Machine-learning estimates, not calculations

Crystal & Theory & Remark & Work of separation [J/m2] \\
\hline
YSe (100) [Fm$\bar{3}$m] grown on AgCl (110) [Fm$\bar{3}$m] & ML-estimated r2SCAN+rVV10 & this method failed a lab check: work of separation & 1.26 \\